Output of a DFT surrogate for materials that may not exist (not calculations).

ML-r2SCAN+rVV10 with HSE06 band edges run on hexagonal VB2(10-11) contact on orthorhombic BiInO3(100) (remark: this method failed a lab check) finished: Schottky barrier height for electrons = 1.56 eV
ML-r2SCAN+rVV10 with HSE06 band edges run on fcc Rh(111) contact on tetragonal CuInSe2(101) (remark: this method failed a lab check) finished: Schottky barrier height for electrons = 0.04 eV
ML-r2SCAN+rVV10 with HSE06 band edges run on orthorhombic Co2Si(001) contact on Ruddlesden-Popper Ba2ZrS4(001) (remark: this method failed a lab check) finished: Schottky barrier height for electrons = -0.71 eV
ML-r2SCAN+rVV10 with HSE06 band edges run on hexagonal Ta2GaC(0001) contact on rhombohedral Bi2Te2S(0001) (remark: this method failed a lab check) finished: Schottky barrier height for electrons = -0.74 eV
ML-r2SCAN+rVV10 with HSE06 band edges run on orthorhombic Cr3C2(001) contact on cubic CdS(110) (remark: this method failed a lab check) finished: Schottky barrier height for electrons = -0.17 eV
ML-r2SCAN+rVV10 with HSE06 band edges run on L12 ThRh3(110) contact on cubic GaN(110) (remark: this method failed a lab check) finished: Schottky barrier height for electrons = 1.18 eV
ML-r2SCAN+rVV10 with HSE06 band edges run on Fm-3m ZrB12(110) on P-3m1 CaCd2P2(0001) (remark: this method failed a lab check) finished: Schottky barrier height for electrons = 0.71 eV
ML-r2SCAN+rVV10 with HSE06 band edges run on cubic TmMg(100) contact on orthorhombic AlInN2(010) [wurtzite (10-10)] (remark: this method failed a lab check; 4f levels left out) finished: Schottky barrier height for electrons = 0.38 eV
ML-r2SCAN+rVV10 with HSE06 band edges run on orthorhombic YSi(111) contact on monoclinic CuNbO3(110) (remark: this method failed a lab check) finished: Schottky barrier height for electrons = 0.30 eV
ML-r2SCAN+rVV10 with HSE06 band edges run on tetragonal NbP(001) contact on tetragonal AlInAs2(100) [zincblende (110)] (remark: this method failed a lab check) finished: Schottky barrier height for electrons = 0.76 eV
ML-r2SCAN+rVV10 with HSE06 band edges run on Pm-3m TmMg(111) on P-3m1 CaCd2P2(0001) (remark: this method failed a lab check; 4f levels left out) finished: Schottky barrier height for electrons = 0.59 eV
ML-r2SCAN+rVV10 with HSE06 band edges run on cubic TiN(100) contact on trigonal GaPO4(10-12), coincidence cell 2 (remark: this method failed a lab check) finished: Schottky barrier height for electrons = 2.20 eV
ML-r2SCAN+rVV10 with HSE06 band edges run on cubic ScPd3(100) contact on tetragonal SnO(001) (remark: this method failed a lab check) finished: Schottky barrier height for electrons = -0.08 eV
ML-r2SCAN+rVV10 with HSE06 band edges run on trigonal Sb2Te(0001) contact on rhombohedral InSe(0001) (remark: this method failed a lab check) finished: Schottky barrier height for electrons = -0.10 eV
ML-r2SCAN+rVV10 with HSE06 band edges run on P63/mmc Cd(0001) on Pnma SrCaGe(100) (remark: this method failed a lab check) finished: Schottky barrier height for electrons = 0.53 eV
ML-r2SCAN+rVV10 with HSE06 band edges run on P4/mmm CuAu(001) on P21/m HfS3(001) (remark: this method failed a lab check) finished: Schottky barrier height for electrons = 0.23 eV
ML-r2SCAN+rVV10 with HSE06 band edges run on tetragonal MoO2(100) contact on trigonal La2O2Se(0001) (remark: this method failed a lab check) finished: Schottky barrier height for electrons = 2.42 eV
ML-r2SCAN+rVV10 with HSE06 band edges run on cubic ScPt3(111) contact on tetragonal AgLaOS(102) (remark: this method failed a lab check) finished: Schottky barrier height for electrons = 0.99 eV
ML-r2SCAN+rVV10 with HSE06 band edges run on hexagonal ZrB2(10-11) contact on stannite Cu2CdSnTe4(001) (remark: this method failed a lab check) finished: Schottky barrier height for electrons = 0.24 eV
ML-r2SCAN+rVV10 with HSE06 band edges run on Immm V3B4(001) on F-43m InAs(111)A (remark: this method failed a lab check) finished: Schottky barrier height for electrons = -0.24 eV
ML-r2SCAN+rVV10 with HSE06 band edges run on tetragonal Ti5Si4(001) contact on cubic GaN(111)A (remark: this method failed a lab check) finished: Schottky barrier height for electrons = 0.84 eV
ML-r2SCAN+rVV10 with HSE06 band edges run on hexagonal C(0001) contact on orthorhombic AlGaN2(110) [wurtzite (10-10)], coincidence cell 2 (remark: this method failed a lab check) finished: Schottky barrier height for electrons = 2.42 eV
ML-r2SCAN+rVV10 with HSE06 band edges run on hexagonal Ru(0001) contact on cubic CaSe(100) (remark: this method failed a lab check) finished: Schottky barrier height for electrons = 0.61 eV
ML-r2SCAN+rVV10 with HSE06 band edges run on Im-3m V(110) on Ima2 Ba2In2O5(100) (remark: this method failed a lab check) finished: Schottky barrier height for electrons = -0.04 eV